{"compound": "LaAsTe", "space_group": "Pnma", "system": "point defect O_{i}", "method": "an ML model of the study of a defect (r2SCAN, against HSE06's band edges)", "remark": "further charges may be stable", "defect formation energy for a midgap Fermi level, minimized over the allowed atomic chemical potentials [eV]": 2.08}
{"compound": "Bi12GeO20", "space_group": "I23", "system": "Pd on Ge's site, in the growth that favours it most", "method": "ML-r2SCAN with HSE06 band edges", "remark": "further charges may be stable", "defect formation energy with EF halfway between the VBM and CBM [eV]": 1.43}
{"compound": "Y2WO6", "space_group": "P212121", "system": "point defect N_{O}, in the growth regime where the defect forms most readily", "method": "ML-r2SCAN with HSE06 band edges", "remark": "further charges may be stable", "defect formation energy with EF halfway between the VBM and CBM [eV]": 2.04}
{"compound": "CaAs", "space_group": "P-62m", "system": "point defect Cu_{i}, in the growth regime where the defect forms most readily", "method": "ML-r2SCAN+rVV10 with HSE06 band edges", "remark": "further charges may be stable", "defect formation energy with EF halfway between the VBM and CBM [eV]": 1.18}
{"compound": "BaSiCl6", "space_group": "R-3m", "system": "Cl vacancy, in the growth that favours it most", "method": "ML-r2SCAN with HSE06 band edges", "remark": "further charges may be stable", "defect formation energy with EF halfway between the VBM and CBM [eV]": 0.84}
{"compound": "Zn3MgTe4", "space_group": "I-42m", "system": "point defect Zn_{i}, in the growth regime where the defect forms most readily", "method": "ML-r2SCAN+rVV10 with HSE06 band edges", "remark": "further charges may be stable", "defect formation energy with EF halfway between the VBM and CBM [eV]": 2.16}
{"compound": "AgMg2AlTe4", "space_group": "I-42m", "system": "interstitial Co", "method": "an ML model of the study of a defect (r2SCAN+rVV10, against HSE06's band edges)", "remark": "further charges may be stable", "defect formation energy for a midgap Fermi level, minimized over the allowed atomic chemical potentials [eV]": 2.10}
{"compound": "In2AsP", "space_group": "I-42d", "system": "C on P's site, in the growth that favours it most", "method": "ML-r2SCAN+rVV10 with HSE06 band edges", "remark": "further charges may be stable", "defect formation energy with EF halfway between the VBM and CBM [eV]": 2.42}
{"compound": "Zn3HgMo3Se4S7", "space_group": "I-42m", "system": "point defect Be_{i}", "method": "an ML model of the study of a defect (r2SCAN, against HSE06's band edges)", "remark": "further charges may be stable", "defect formation energy for a midgap Fermi level, minimized over the allowed atomic chemical potentials [eV]": 2.22}
{"compound": "AgCd2GaS4", "space_group": "I-42m", "system": "Mg on Ga's site, in the growth that favours it most", "method": "ML-r2SCAN with HSE06 band edges", "remark": "further charges may be stable", "defect formation energy with EF halfway between the VBM and CBM [eV]": 0.54}
{"compound": "LiHoCdP2", "space_group": "P-3m1", "system": "point defect C_{P}, in the growth regime where the defect forms most readily", "method": "ML-r2SCAN with HSE06 band edges", "remark": "further charges may be stable", "defect formation energy with EF halfway between the VBM and CBM [eV]": 2.19}
{"compound": "RbNa2BO3", "space_group": "Pmmn", "system": "point defect Mg_{Na}, in the growth regime where the defect forms most readily", "method": "ML-r2SCAN with HSE06 band edges", "remark": "further charges may be stable", "defect formation energy with EF halfway between the VBM and CBM [eV]": -0.09}